Estimates, from a fitted model

For each compound: ML-estimated linear expansion coefficient [×10⁻⁶ K⁻¹]; ML-estimated Debye temperature Θ_D [K]; ML-estimated Young's modulus [GPa]; ML-estimated total thermal conductivity [W/m·K]
Sr4ZnPd6WO14: 11.1, 344, 110, 2.31
Mn₅In₃: 18.6, 291, 110, 7.9
PrP₅O₁₄ (#1): 13.9, 418, 72, 2.25
Al₀.₂Ga₀.₈BH₁₀C₂: 31.1, 289, 13, 1.85
CsHoSe₂: 16.0, 204, 58, 1.64
Co₂O: 12.2, 363, 120, 18.6
Sr₃.₄₉Y₀.₀₁Sb₁.₄₂Bi₀.₅₈: 18.0, 191, 50, 0.89
Na₈N₂Te: 29.8, 309, 44, 1.81
Sr₂NdGaO₅: 11.5, 418, 150, 2.15
CaIrS₃: 11.2, 307, 120, 3.33
Rb3Ba2Cr3BO14: 22.7, 268, 42, 1.30
Li₃TbSb₂: 18.6, 301, 79, 2.30
CaAlAsS₅: 14.9, 300, 47, 1.33
Mg2.99La0.01Sb2: 22.3, 228, 40, 1.64
Pt₀.₉Rh₀.₁: 9.1, 243, 180, 52
Fe2N0.5851P0.0509C0.204: 15.1, 440, 200, 4.41